Estimated by a model fitted to DFT

With ML-estimated HSE, we obtain for a hafnium–indium defect pair (Hf_O–In_Hf) in monoclinic HfO2 a pair binding energy (neutral defects, positive means attraction) of 4.5 eV.
Calculations on iron hopping between interstitial positions in rock-salt MgO (#225) (q=+3) with ML-estimated r²SCAN yield a migration barrier of 0.77 eV.